Estimates for ideal, clean interfaces

surrogate r²SCAN+rVV10 predicts that Ga2Te5(101) [I4/m] covered by WC(10-10) [P-6m2] (remark: this method failed a lab check: work of separation) has a work of separation per unit area of 1.11 J m⁻².
surrogate r²SCAN+rVV10 gives I4/mmm Gd2BiO2(001) on Pm-3m RuAl(100) a work of separation per unit area of 3.61 J m⁻².
surrogate r²SCAN+rVV10 predicts that ZnTe(111)A [F-43m] covered by SnTe(111) [Fm-3m] has a work of separation per unit area of 0.47 J m⁻².
surrogate r²SCAN+rVV10 gives Nb(110) on top of Y2Si2O7(111) (remark: this method failed a lab check: a work of adhesion's change between two substrates) an interface separation energy of 1.46 J m⁻².
surrogate r²SCAN+rVV10 gives R-3m CaCN2(01-12) on I4/mmm Ba2ZrS4(001) a work of separation per unit area of 0.45 J m⁻².
surrogate r²SCAN+rVV10 gives CdS(10-10) [P63mc] covered by PbTe(100) [Fm-3m] a work of separation per unit area of 0.46 J m⁻².
surrogate r²SCAN+rVV10 predicts that Fd-3m Ti2C(110) on Pa-3 PdAs2(110) has a work of separation per unit area of 4.35 J m⁻².
surrogate r²SCAN+rVV10 predicts that TaN(100) [Fm-3m] covered by Ru2Si(001) [Pnma] has a work of separation per unit area of 3.42 J m⁻².
surrogate r²SCAN+rVV10 predicts that ThO2(111) [Fm-3m] covered by YSe(100) [Fm-3m] (remark: this method failed a lab check: work of separation) has a work of separation per unit area of 0.64 J m⁻².
surrogate r²SCAN+rVV10 gives YZn(100) [Pm-3m] covered by ZrAl3(001) [I4/mmm] a work of separation per unit area of 2.72 J m⁻².
surrogate r²SCAN+rVV10 predicts that BaMg2Bi2(0001) [P-3m1] covered by MoO2(100) [P21/c] (remark: this method failed a lab check: work of separation) has a work of separation per unit area of 1.07 J m⁻².
surrogate r²SCAN+rVV10 predicts that AgInS2(110) [I-42d] covered by TaAs2(20-1) [C2/m] (remark: this method failed a lab check: work of separation) has a work of separation per unit area of 0.96 J m⁻².
surrogate r²SCAN+rVV10 gives CuPN2(110) [I-42d] covered by MgAu(100) [Pm-3m] (remark: this method failed a lab check: work of separation) a work of separation per unit area of 2.24 J m⁻².
surrogate r²SCAN+rVV10 gives Ag(111) [Fm-3m] covered by Mo5Si3(100) [I4/mcm] a work of separation per unit area of 2.66 J m⁻².
surrogate r²SCAN+rVV10 gives GeO2(101) [P42/mnm] covered by TmTl(111) [Pm-3m] (remark: this method failed a lab check: work of separation) a work of separation per unit area of 3.06 J m⁻².
surrogate r²SCAN+rVV10 gives PtSe2(0001) [P-3m1] covered by Mo2GaC(0001) [P63/mmc] a work of separation per unit area of 2.28 J m⁻².